| Compound | Method | Remark | Static dielectric constant |
|---|---|---|---|
| amorphous W43Al37In20 oxide | ML-r2SCAN | a learned potential made the glass | 9.5 |
| GePTe glass (atomic ratio Ge:P:Te = 24:34:42) | ML-r2SCAN | a learned potential made the glass | 23.4 |
| amorphous Ti59Al30Hf11 oxide | ML-r2SCAN | a learned potential made the glass | 21.0 |
| amorphous Zn70Ga14Hf10Sn6 oxide | ML-r2SCAN | a learned potential made the glass | 13.9 |
| Al₃₀.₉Si₁₂O₃₀.₂N₂₆.₈ glass | ML-r2SCAN | a learned potential made the glass | 8.9 |
| Si₃₁Ba₂Zr₁O₆₆ glass | ML-r2SCAN | a learned potential made the glass | 4.73 |
| La₁₇Hf₁₀.₆Bi₁₀.₂O₆₂.₁ glass | ML-r2SCAN | a learned potential made the glass | 23.4 |
| Al₂₈.₆Zr₈.₄Hf₁.₁O₆₁.₉ glass | ML-r2SCAN | a learned potential made the glass | 12.1 |